{"formula": "ZrTb₃As₄", "sg": "P3m1", "xc": "ML-DFT (r2SCAN)", "optical reflectivity R at 633 nm [%]": 37.4}
{"formula": "Na₂Rh₄AuZn₃", "sg": "P4̄m2", "xc": "ML-r²SCAN+rVV10", "optical reflectivity R at 633 nm [%]": 59.1}
{"formula": "YNi4Sb", "sg": "F-43m", "xc": "ML-DFT (r2SCAN)", "optical reflectivity R at 633 nm [%]": 57.4}
{"formula": "Sc₂CoNiGa₁₀", "sg": "P4/mmm", "xc": "ML-DFT (r2SCAN)", "optical reflectivity R at 633 nm [%]": 57.6}
{"formula": "YRh5Ge2", "sg": "Immm", "xc": "ML-DFT (r2SCAN)", "optical reflectivity R at 633 nm [%]": 60.6}
{"formula": "TiV2Co9", "sg": "P4/mmm", "xc": "ML-DFT (r2SCAN)", "optical reflectivity R at 633 nm [%]": 66.7}
{"formula": "Cu9As2Pd16Pt3", "sg": "Pbam", "xc": "ML-DFT (r2SCAN)", "optical reflectivity R at 633 nm [%]": 64.2}
{"formula": "La₃In₆Ni₂Au₉", "sg": "I4̄", "xc": "ML-DFT (r2SCAN)", "optical reflectivity R at 633 nm [%]": 63.2}
{"formula": "Pt6Cu2Zn", "sg": "P42/mnm", "xc": "ML-DFT (r2SCAN)", "optical reflectivity R at 633 nm [%]": 71.2}
{"formula": "YCaLa₂", "sg": "R3m", "xc": "ML-DFT (r2SCAN)", "optical reflectivity R at 633 nm [%]": 62.7}
{"formula": "La₆IrAu₅", "sg": "Immm", "xc": "ML-DFT (r2SCAN)", "optical reflectivity R at 633 nm [%]": 54.1}
{"formula": "HfZrGe4Bi2Te16", "sg": "I-4m2", "xc": "ML-DFT (r2SCAN)", "optical reflectivity R at 633 nm [%]": 46.5}
{"formula": "CaLa3YSc3Ga24", "sg": "F-43m", "xc": "ML-DFT (r2SCAN)", "optical reflectivity R at 633 nm [%]": 69.2}
{"formula": "CrAlC", "sg": "R-3m", "xc": "ML-r²SCAN+rVV10", "optical reflectivity R at 633 nm [%]": 45.3}
{"formula": "CaRu2Ge", "sg": "Cmcm", "xc": "ML-DFT (r2SCAN)", "optical reflectivity R at 633 nm [%]": 55.4}
{"formula": "MoGaSn", "sg": "P3212", "xc": "ML-DFT (r2SCAN)", "optical reflectivity R at 633 nm [%]": 48.4}
{"formula": "LaAlNi₂P₄Ru₂", "sg": "I4̄m2", "xc": "ML-DFT (r2SCAN)", "optical reflectivity R at 633 nm [%]": 50.2}
{"formula": "Ca₄AlCoNi₇Ge₇", "sg": "P3m1", "xc": "ML-DFT (r2SCAN)", "optical reflectivity R at 633 nm [%]": 57.3}
{"formula": "Nb₃VC₂As₂", "sg": "P3m1", "xc": "ML-DFT (r2SCAN)", "optical reflectivity R at 633 nm [%]": 55.2}
{"formula": "AmV₃Cu₃Ag₂O₁₂", "sg": "Pmma", "xc": "ML-r²SCAN+U", "optical reflectivity R at 633 nm [%]": 18.4}
{"formula": "Sr₂RhSn₂", "sg": "C2/m", "xc": "ML-DFT (r2SCAN)", "optical reflectivity R at 633 nm [%]": 46.2}
{"formula": "Gd₃Rh₂", "sg": "C2/m", "xc": "ML-DFT (r2SCAN)", "optical reflectivity R at 633 nm [%]": 51.7}
{"formula": "Mg4Zr2Cu2Pd3Au", "sg": "P6/mmm", "xc": "ML-DFT (r2SCAN)", "optical reflectivity R at 633 nm [%]": 58.7}
{"formula": "Ba₃Ni₄Ge₄", "sg": "Immm", "xc": "ML-DFT (r2SCAN)", "optical reflectivity R at 633 nm [%]": 52.3}